Surrogate-model predictions

| Compound | Method | Remark | Work of separation [J/m²] |
|---|---|---|---|
| P21/m ZrTe3(001)/Cmce BaB2Se6(001) | ML-r²SCAN+rVV10 | this method failed a lab check: work of separation | 0.27 |
| R-3m Sr2NI(0001)/Cmcm La3TaO7(110) | ML-r²SCAN+rVV10 | - | 0.55 |
| Pa-3 CoS2(100)/P63mc InN(10-10) | ML-r²SCAN+rVV10 | this method failed a lab check: work of separation | 1.17 |
| P63/mmc Mo2GaC(10-12)/P6/mmm NbAu2(10-10) | ML-r²SCAN+rVV10 | - | 4.36 |
| Pm-3n W(100)/P63/mmc Zr(10-10) | ML-r²SCAN+rVV10 | - | 5.22 |
| P4/mmm CoPt(001) on I-43d Cu15Si4(100) | ML-r²SCAN+rVV10 | - | 4.19 |
| Fd-3m LaRh2(110)/Fm-3m PbTe(110) | ML-r²SCAN+rVV10 | this method failed a lab check: work of separation | 1.87 |
| Pm-3m LaPb3(110)/Fm-3m Ac(111) | ML-r²SCAN+rVV10 | - | 1.81 |